ML estimates (not first-principles results).

With ML-HSE, we obtain for the (010) facet of Ca3Sn2O7 (Cmcm, orthorhombic) (from the bulk band edges) an ionization potential of 6.14 eV.
With ML-r²SCAN+rVV10, we obtain for a NaCl-type NdS(100)/rhombohedral KDyS2(10-14) stack (remark: this method failed a lab check) a work of separation of 0.72 J/m².
With ML-r²SCAN+rVV10, we obtain for BeGa4SiSb2TeSe (P-3, trigonal) (at 300 K) an isotopically pure lattice thermal conductivity of 13.8 W/(m K).
With an ML model of a dielectric-dependent hybrid + spin-orbit coupling, we obtain for the KTaxNb1−xO3 (x = 0.5)/PbHfxTi1−xO3 (x = 0.75) interface (substrate: La0.5Y0.5ScO3(001)) (remark: this method failed a lab check) an electron barrier from the first layer into the second of 0.79 eV.
With ML-r²SCAN, we obtain for the Y–Te exchange defect in Y3Bi2Te (Immm, orthorhombic) (charge: 0) an energy to exchange two nearby atoms of 5.33 eV.
With ML-r²SCAN, we obtain for GeSiB5 (C2) (temperature: 300) a mean lattice thermal conductivity with one isotope of each element at 300 K by the Boltzmann equation in r2SCAN of 73 W/(m K).
Calculations on Y2HgO4 (C2/m) with ML-HSE yield an electronic permittivity of 4.06.
With ML-r²SCAN, we obtain for BaNiAgP (P4/nmm, tetragonal) a predicted band gap of 0.00 eV.
Calculations on SrMn(CO3)2 (P-3, trigonal) with ML-r²SCAN+U, with HSE06's ε∞ yield a static permittivity of 9.8.
Calculations on amorphous C73B27 at 2.504 g/cm³ with ML-r²SCAN+rVV10 (remark: a learned potential made the glass) yield a formation energy of 0.49 eV/atom.
Calculations on the orthorhombic Ag3PS4(010)/orthorhombic V2MoO8(010) interface with ML-r²SCAN+rVV10 with HSE06 band edges yield a valence offset (film less substrate) of 1.26 eV.
Calculations on C8H8Cu2N8 (P2_1/c, monoclinic) with ML-HSE yield a predicted band gap of 4.04 eV.
With ML-r²SCAN+rVV10, we obtain for a stack of two HfOAs2 monolayers (remark: this method failed a lab check) a work of separation of 0.392 J/m².
Calculations on amorphous SiO2/HfO2 with an oxide layer of 75% P and 25% Ra with ML-r²SCAN (remark: a learned potential made the glass; this method failed a lab check; the HfO2 is largely crystalline) yield a threshold shift of -0.755 V.
With ML-r²SCAN with HSE06's shift, we obtain for a-SiYSrLaON (23.9 at.% Si, 10.8 at.% Y, 7.7 at.% Sr, 2.7 at.% La, 12.6 at.% O and 42.2 at.% N) (remark: a learned potential made the glass; this method failed a lab check) a predicted Tauc gap of 3.74 eV.
With ML-r²SCAN, we obtain for C2H7NO3S (P3m1, trigonal) an electronic permittivity by r2SCAN of 2.43.
Calculations on the (103) surface of LaSiTe (P4/nmm) with ML-r²SCAN+rVV10 yield a work function of 3.86 eV.
With ML-r²SCAN, quasi-harmonic to first order, we obtain for Mg2ScV4InS11 (P6_1, hexagonal) a mean linear thermal expansion at 300 K by r2SCAN of 8.4 10⁻⁶/K.
With ML-HSE06 + spin-orbit coupling, we obtain for the In0.5625Al0.4375As0.1875P0.75Sb0.0625/GaAs interface (substrate: GaAs(001)) (remark: this method failed a lab check) an electron barrier from the first layer into the second of -0.23 eV.
Calculations on BaLaSc2Cu4 (Pmmn, orthorhombic) with ML-r²SCAN yield an energy of formation of -0.14 eV per atom.
Calculations on Rh(111) bonded to PbWO4(101) with ML-r²SCAN+rVV10 with HSE06 band edges yield an electron barrier of 2.17 eV.
Calculations on Na3LiBi4Se8 (R3m) with ML-r²SCAN+rVV10 yield an energy of formation of -0.82 eV per atom.
Calculations on YAg2Cu8 (C2/m, monoclinic) with ML-r²SCAN yield an energy of formation of -0.03 eV per atom.
Calculations on the (302) facet of MgRh2O4 (P2_1/c, monoclinic) with ML-r²SCAN yield a surface energy of 1.83 J/m².